crystal; symmetry; case; theory; remark; trap level Et − Ev (0/−) [eV]
Al4C2SeS; I-4; N_S center; ML-r²SCAN with HSE06 band edges; further charges may be stable; 0.35
C2S3O; Pnna; N_S center; ML-r²SCAN+rVV10 with HSE06 band edges; further charges may be stable; 1.39